Estimates, from a fitted model

For each compound: ML-estimated thermal conductivity [W/(m K)]; ML-estimated Debye temperature [K]; ML-estimated volume per atom V₀ [Å³]; ML-estimated ΔH_f [eV/atom]
lithium potassium oxide (Li<sub>0.8</sub>K<sub>1.2</sub>O): 2.80, 369, 16.5, -1.6
cesium potassium telluride (CsK<sub>5</sub>Te<sub>3</sub>): 1.29, 137, 46, -1.2
Ba<sub>0.2</sub>Sr<sub>0.8</sub>SiO<sub>3</sub>: 1.78, 467, 14.4, -3.4
Eu2NiO4: 4.24, 369, 12.7, -2.8
Ga<sub>0.25</sub>Ag<sub>0.2</sub>In<sub>0.75</sub>Cu<sub>0.75</sub>Te<sub>2</sub>: 1.65, 193, 29, -0.33
YbBa4B3O10: 2.31, 340, 14.8, -3.2
Sc<sub>2</sub>Ge<sub>2</sub>O<sub>7</sub>: 7.2, 564, 12.1, -2.9
Mg2Ge0.9Si0.1: 4.26, 489, 22, -0.35
B<sub>0.03</sub>In<sub>0.97</sub>As: 10.8, 245, 27, -0.26
tetragonal CeOBiSe<sub>2</sub> (P4/nmm): 0.84, 197, 24, -1.8
HgAg<sub>2</sub>SN<sub>2</sub>: 1.09, 168, 17.5, 0.35
orthorhombic Mn<sub>2</sub>Se<sub>2</sub>O<sub>13</sub> (Pba2): 3.32, 279, 14.2, -0.8
thulium erbium antimonide (Tm<sub>0.2</sub>Er<sub>0.8</sub>Sb): 11.3, 233, 28, -1.2
Si<sub>3</sub>NiAs<sub>4</sub>: 7.3, 389, 19.5, -0.18
Fe-Ni-Al compound FeNiAl: 25.1, 429, 12.4, -0.38
Nd2Ge2O7: 2.21, 435, 13.3, -2.9
BaNaAsSe4: 0.85, 170, 29, -1.0
barium calcium cadmium oxide (Ba<sub>3</sub>CaCd<sub>2</sub>O<sub>6</sub>): 1.17, 312, 17.1, -2.4
Zr1.12Ir0.9506S0.0294Sb0.9: 6.8, 284, 20, -1.0
calcium scandium telluride (CaScTe<sub>2</sub>): 5.9, 242, 28, -1.6
Cd2In3BSe8: 1.18, 191, 26, -0.60
Cd3Si2Se6: 1.13, 190, 25, -0.62
ZrCoAs: 7.8, 440, 15.2, -0.9
Si<sub>2.8</sub>Ge<sub>0.2</sub>N<sub>3.71</sub>O<sub>0.22</sub>: 22.7, 883, 11.3, -1.3
lithium dysprosium selenide (LiDySe<sub>2</sub>): 2.17, 246, 23, -1.9
monoclinic Lu<sub>1.95</sub>Gd<sub>0.05</sub>SiO<sub>5</sub> (C2/c): 3.57, 409, 12.8, -3.7
copper iron tin sulfide (CuFe<sub>0.68</sub>Sn<sub>1.32</sub>S<sub>4</sub>): 1.25, 296, 19.8, -0.55
Zn-Bi compound Zn<sub>12</sub>Bi<sub>5</sub>: 11.2, 175, 24, 0.03
CsLu7Te11 (Cmce): 1.07, 162, 34, -1.5
tetragonal niobium oxide (Nb<sub>5</sub>O<sub>4</sub>) (I4/m): 18.4, 485, 12.6, -2.0
Tb<sub>2</sub>Li<sub>3</sub>I<sub>6</sub>Br<sub>3</sub>: 0.51, 141, 33, -1.7
sodium vanadium selenide (Na<sub>3</sub>VSe<sub>4</sub>): 0.84, 173, 25, -1.0